This document contains no calculations or measurements, only machine-learned estimates of what each named method would give. Some random noise has been added.

For the energy of segregation (dopant at the optimal interface site minus dopant in the semiconductor) of a substitutional Te atom at the interface of Si(111) with an overlayer of V3Sn (remark: an idealized interface), estimated r²SCAN yields -1.2 eV.
Based on estimated r²SCAN, the work of separation for CoAl(110) on TiSi2(111) (C54 type) with 7.8 S atoms per square nanometre between them (remark: not checked against measurements) is estimated at 1.16 J m-2.
The short answer is that the estimated r²SCAN segregation energy for the Zn interstitial placed at the Sr (fcc)-on-Ge(111) interface (remark: an idealized interface) is about -1.27 eV.
The estimated HSE06 number for the E_bind for neutral defects (isolated defects minus complex) of the S_i–N_O center in θ-aluminium oxide (C2/m, monoclinic) is 1.27 eV.
The value we adopt for the estimated r²SCAN interface segregation energy of the C_Si substitutional defect located at the Si(110)/VSi2 boundary (remark: an idealized interface) is about -1.3 eV.
For the (Crᵢ–Crᵢ) defect complex in silicon, we find the estimated HSE06 binding energy of the complex (neutral pair from neutral constituents, positive means attraction) to be 1.1 eV.
Estimated HSE06 predicts the binding energy Eb for neutral defects (positive = bound) for H_{O}-Al_{Sn} in α-tin(II) oxide to be 0.8 eV.
When interstitial Sc located at the Si(111)/YGe boundary (remark: an idealized interface) is treated with estimated r²SCAN, the segregation energy is about -1.4 eV.
The short answer is that the estimated r²SCAN interface segregation energy (referenced to the dopant inside the semiconductor, negative if the best interface site attracts it) for Cl at an interstitial site at the junction of Pt2Si (ThH2 type) and Si(111) (remark: an idealized interface) is about -0.7 eV.
For a Li-for-B substitution adjacent to a Cl-for-N substitution in h-BN, the estimated HSE06 pairing energy for neutral pair from neutral constituents (energy cost of separating the pair) is 8.6 eV.
Method: estimated r²SCAN; property: separation energy per unit area (after relaxation, impurity kept on the side that minimizes the energy); structure: the Mg(0001)/Hf-terminated orthorhombic perovskite-structured SrHfO3(101) interface with 6.8 atoms/nm² of N (remark: not checked against measurements); value: about 1.6 J m-2.
Entry for a pair made of the Ag interstitial and Ti on a lattice site in silicon-I: estimated HSE06 E$_b$ (neutral defects, > 0 is attractive) = 2.6 eV.
Estimated HSE06 pair binding energy for neutral pair from neutral constituents (positive if bound) for Ga on Si's site next to N on Ge's site in zinc-blende SiGe (F-43m, an ordered alloy): 1.8 eV.
This section concerns an oxygen–chlorine defect pair (O_i–Cl_O) in θ-alumina (C2/m, No. 12), whose binding energy (positive if they attract) (between neutral defects) in estimated HSE06 is about 2.47 eV.
For a system consisting of the scandium–sulfur complex (Sc_i–S_As) in aluminium arsenide, the estimated HSE06 complex binding energy (neutral pair from neutral constituents, > 0 is attractive) is 0.3 eV.
Estimated association energy for neutral defects (positive if bound) for a F–Zn defect pair (F_O–Znᵢ) in MgO (estimated HSE06): 1.50 eV.
The entry for the Sn(100)/matlockite-structured LaOBr(001) interface with B at an areal density of 13.6 nm^-2 (remark: not checked against measurements) records the estimated r²SCAN relaxed work of adhesion as 0.1 J m-2.
